Estimates for ideal, clean interfaces

Formula & Method & Remark & Work of separation [J/m2] \\
\hline
TaC (100) [Fm$\bar{3}$m] with an Yb (110) [Fm$\bar{3}$m] overlayer & surrogate r²SCAN+rVV10 & - & 1.77 \\
Bi$_{12}$GeO$_{20}$ (100) [I23] with a Mo$_3$Te$_4$ (10$\bar{1}$1) [R$\bar{3}$] overlayer & surrogate r²SCAN+rVV10 & this method failed a lab check: work of separation & 0.5 \\
AuZn (111) [Pm$\bar{3}$m] with a LaNi$_2$ (111) [Fd$\bar{3}$m] overlayer & surrogate r²SCAN+rVV10 & - & 2.51 \\
Bi$_4$Se$_3$ (0001) [R$\bar{3}$m] with a V$_8$N (100) [P4$_2$/mnm] overlayer & surrogate r²SCAN+rVV10 & - & 3.06 \\
TiH$_2$ (112) [I4/mmm] with a NiAs (10$\bar{1}$0) [P6$_3$/mmc] overlayer & surrogate r²SCAN+rVV10 & - & 1.8 \\
Ta$_2$N (0001) [P$\bar{3}$1m] with a NdPt$_2$ (111) [Fd$\bar{3}$m] overlayer & surrogate r²SCAN+rVV10 & - & 4.17 \\
HfO$_2$ (10$\bar{1}$) [P2$_1$/c] with a Ta$_3$Al$_2$C (110) [P4$_1$32] overlayer & surrogate r²SCAN+rVV10 & this method failed a lab check: work of separation & 2.3 \\
La$_2$O$_2$Se (01$\bar{1}$1) [P$\bar{3}$m1] with a TiAl (110) [P4/mmm] overlayer & surrogate r²SCAN+rVV10 & this method failed a lab check: work of separation & 1.38 \\
Ca(111) on WSi2(001) (molybdenum disilicide structure) & surrogate r²SCAN+rVV10 & this method has passed no lab check, and failed one on pairs that react & 2.82 \\
Yb (111) [Fm$\bar{3}$m] with a ScAl$_3$ (110) [Pm$\bar{3}$m] overlayer & surrogate r²SCAN+rVV10 & - & 1.94 \\
Fd-3m ZrMo2(100) on P-6m2 LiPd(10-10) & surrogate r²SCAN+rVV10 & - & 3.59 \\
W (110) [Im$\bar{3}$m] with a Mo (100) [Im$\bar{3}$m] overlayer & surrogate r²SCAN+rVV10 & - & 5.66 \\